Wherever a method is named below, the value is a machine-learned estimate of what it would give, not a calculation or measurement. Some random noise has been added.

The surrogate r2SCAN+rVV10 value of the interfacial work of separation (both surfaces relaxed, impurity retained by the one that binds it more strongly) for the interface between Au(111) and Si-ended X1 oxyorthosilicate-type La2SiO5(010) containing a sheet density of 1.4e15 B atoms per cm² (remark: this method failed a lab check: a work of adhesion's change between two substrates) is 1.15 J/m2.
In the case of an overlayer of Ag(111) on YF3(001) (β-YF3 structure) with a sheet density of 1.1e15 S atoms per cm² at the buried interface (remark: this method failed a lab check: a work of adhesion's change between two substrates), the relaxed separation work (lower of the values for leaving the impurity on the film or on the substrate) from surrogate r2SCAN+rVV10 is 0.3 J/m².
The table lists the surrogate r2SCAN relaxed separation work (lower of the values for leaving the impurity on the film or on the substrate) for the Mo(110)/HfO2(001) (tetragonal zirconia structure) interface after the addition of P at an areal density of 4.7 nm^-2 (remark: not checked against measurements) as 0.3 J/m².
Within surrogate r2SCAN, the relaxed adhesion energy (work per area to split the interface, minimized over which surface keeps the impurity) for the Ag(111)/delafossite-type PtCoO2(01-12) boundary decorated with B at a dose of 1.3e15 cm^-2 (remark: not checked against measurements) comes to about 0.9 J/m².
In the case of the Ti(0001)-on-rock salt-type HfC(001) interface carrying 1/2 ML of Cr (remark: this method has passed no lab check, and failed one on pairs that react), the relaxed separation work from surrogate r2SCAN+rVV10 is about 4.6 J/m².
Based on surrogate r2SCAN, the interfacial work of separation (both surfaces relaxed, impurity retained by the one that binds it more strongly) for Ir(001) in contact with fluorite-type CaF2(111) across an interface containing 8.9 N atoms per square nanometre (remark: not checked against measurements) is estimated at 0.1 J/m2.
Density functional theory with surrogate r2SCAN+rVV10 puts the separation energy per unit area (after relaxation, impurity kept on the side that minimizes the energy) for Ta(110) bonded to bixbyite-type In2O3(110) with 2.8 P atoms per square nanometre in between (remark: this method failed a lab check: a work of adhesion's change between two substrates) at 2.6 J/m2.
This section concerns the TiN(001)/ReB2(11-20) (rhenium diboride structure) interface with 8.0 atoms/nm² of H (remark: this method has passed no lab check, and failed one on pairs that react), whose relaxed work of adhesion in surrogate r2SCAN+rVV10 is 1.46 J/m2.
Here the film-substrate work of separation (including relaxation, with the impurity remaining on the surface where it is more stable) for a layer of In(101) on a substrate of Al-ended AlB2(0001) (aluminium diboride structure) with N at a dose of 2.9e14 cm^-2 sandwiched between them (remark: not checked against measurements) is given by surrogate r2SCAN as about 0.8 J/m2.
For the Pd(111)/PtCoO2(11-20) (delafossite structure) stack with F at a dose of 1.4e15 cm^-2 between the layers (remark: not checked against measurements), the relaxed separation work (lower of the values for leaving the impurity on the film or on the substrate) at the surrogate r2SCAN level of theory is about 2.32 J/m2.
Note that the surrogate r2SCAN relaxed adhesion energy (work per area to split the interface, minimized over which surface keeps the impurity) for Ni(001) on Ga2O3(010) (β-gallia structure) with C impurities at 1.4e15 cm⁻² where the two meet (remark: not checked against measurements) is 1.0 J/m2.
[surrogate r2SCAN+rVV10] The work of adhesion (energy per area to part the interface into relaxed surfaces, leaving the impurity where the energy is lower) for Ir(111) on PtCoO2(01-12) (delafossite structure) with 11.6 Cl atoms per square nanometre trapped beneath the film (remark: this method has passed no lab check, and failed one on pairs that react) is 1.2 J/m2.
Density functional theory with surrogate r2SCAN puts the interfacial work of separation for the Cu(001)/aluminium diboride-type MgB2(10-11) interface after the addition of an amount of C equivalent to 0.54 ML (remark: not checked against measurements) at 1.4 J/m2.
The relaxed work of separation for MoB2(10-14) (rhombohedral MoB2 structure) coated with In(101), with 9.6 atoms/nm² of Ti at the boundary (remark: not checked against measurements), according to surrogate r2SCAN, is 2.7 J/m2.
The surrogate r2SCAN prediction for the impurity-modified work of separation of the Sb(0001)/AlN(11-20) (wurtzite structure) interface after the addition of O at a dose of 2.8e14 cm^-2 (remark: not checked against measurements) is 1.3 J/m².
If surrogate r2SCAN is used for an interface holding Cl at 2.12 monolayer coverage between Sb(0001) and Si-ended W5Si3(110) (W5Si3 structure) (remark: not checked against measurements), the resulting work of separation is 0.96 J/m2.
The relaxed separation work for a film of Ag(111) on sinoite-type Si2N2O(010) with 2.3 atoms/nm² of Si at the interface (remark: not checked against measurements), according to surrogate r2SCAN, is about 1.1 J/m².
